CaScAg4 (Pm) by ML-r2SCAN meta-GGA => average interband ε₂ between 800 and 2500 nm 32
YScCr2O8 (P-3m1) by ML-r2SCAN+U => magnetic ordering temperature in the mean-field approximation 97 K